{"compound": "Ce6ClCs4O28Pb2", "space_group": "P-1", "method": "ML-r2SCAN", "phonon contribution to the static permittivity": 10}
{"compound": "CuH14N6O16S4", "space_group": "P-1", "method": "ML-r²SCAN+rVV10 and HSE06", "phonon contribution to the static permittivity": 2.2}
{"compound": "AsLaO3", "space_group": "Pmc2_1", "method": "ML-r²SCAN and r²SCAN+rVV10", "phonon contribution to the static permittivity": 10}
{"compound": "MoO(SO4)", "space_group": "P-1", "method": "ML-r²SCAN+U+rVV10 and HSE06", "phonon contribution to the static permittivity": 5}
{"compound": "Ga3HMgO6", "space_group": "Pna2_1", "method": "ML-r2SCAN", "phonon contribution to the static permittivity": 8}
{"compound": "CaAgScSe3", "space_group": "P21/m", "method": "ML-r2SCAN", "phonon contribution to the static permittivity": 12}
{"compound": "MgNa4O6W", "space_group": "C2/c", "method": "ML-r2SCAN", "phonon contribution to the static permittivity": 9}
{"compound": "NiO3S", "space_group": "Pnma", "method": "ML-r²SCAN+U and HSE06", "phonon contribution to the static permittivity": 4.5}
{"compound": "Fr3Gd3KNdO16Sn4", "space_group": "Pm", "method": "ML-r²SCAN and r²SCAN+rVV10", "phonon contribution to the static permittivity": 11}
{"compound": "Li3Mn2O13Sb3", "space_group": "P-1", "method": "ML-r2SCAN", "phonon contribution to the static permittivity": 9}
{"compound": "Ca3O6Sc2", "space_group": "I4/mmm", "method": "ML-r2SCAN", "phonon contribution to the static permittivity": 27}
{"compound": "Ba2InO5Sc", "space_group": "Imma", "method": "ML-r2SCAN", "phonon contribution to the static permittivity": 15}
{"compound": "Ca4In6O13", "space_group": "C2", "method": "ML-r2SCAN", "phonon contribution to the static permittivity": 7}
{"compound": "GeH6O14Pb4S2", "space_group": "P-1", "method": "ML-r²SCAN and HSE06", "phonon contribution to the static permittivity": 15}
{"compound": "F3KSr", "space_group": "Pm-3m", "method": "ML-r2SCAN", "phonon contribution to the static permittivity": 9}
{"compound": "BaFe8O24Sr11", "space_group": "P4mm", "method": "ML-r²SCAN+U and HSE06", "phonon contribution to the static permittivity": 16}